Estimates, from a fitted model

Table. ML-estimated fundamental band gap [eV].
KGd2PO4 = 3.19
BaLi2SnO4 (I-42m) = 4.27
Cd2Ge0.97Mn0.03O4 = 3.13
NaRe0.85Ti0.15O4 = 3.41
Os1.88As0.12PbO6 = 0.48
Cd2Si = 0.51
Fe1.7Ti0.3O3 = 2.05
AgB3CdS0.04Se5.96 = 2.39
Mg1.92Tl0.08O3 = 3.34
GdCd4Co3O10 = 1.62
HoBrO = 5.61
Li0.11Zn0.89Ge1.1Ga0.9N3 = 3.13
Sr2GeS3.2Se0.8 = 2.85
NaGaS2 = 3.55
Cu2AlSe2S0.25Te0.75 = 1.55
RuBr1.94Cl0.06O = 0.98